Machine-learning estimates, not calculations

ML-predicted HSE06 gives Ca at a Zr site beside Ag at a Zr site in monoclinic ZrO2 (remark: shallow levels aren't counted) a transition level above valence band (0/-1) of 0.86 eV.

surrogate HSE06 gives the F_O-Ni_i complex in monoclinic HfO2 (space group P21/c) a binding energy for F_O(+1) + Ni_i(+1) → F_O–Ni_i(+2) of -0.18 eV.

ML-estimated HSE06 gives a tin atom occupying a silicon site paired with a C_i interstitial in 4H-SiC a binding energy of the complex formed via Sn_Si(0) + C_i(+1) → Sn_Si–C_i(+1) of 0 eV.

ML-predicted HSE06 predicts that Na at an interstitial site adjacent to substitutional Be on the Si site in low quartz (SiO2) has a binding energy of the pair in charge state 0 of 1.8 eV.

surrogate HSE06 predicts that Be at a Ce site next to Sc on the Ce site in fluorite CeO2 has a binding energy (positive if they attract) (between neutral defects) of 0.89 eV.

estimated HSE06 predicts that the Hf_Zn-Zr_Zn pair in wurtzite ZnO (remark: shallow levels aren't counted) has a ε(+3/+2) measured down from the conduction band edge of 0.33 eV.

ML-HSE06 gives the Sc-on-Ga substitution immediately neighbouring N occupying one O site in β-Ga2O3 a fixed-charge binding energy for N_O(+4) + Sc_Ga(0) → N_O–Sc_Ga(+4) of -0.88 eV.

ML-HSE06 gives one Mn atom in an interstitial position immediately neighbouring Be on the Ga sublattice in crystalline InGaZnO4, with Ga and Zn ordered in rows a binding energy for E_F pinned at the conduction band's bottom of 0.85 eV.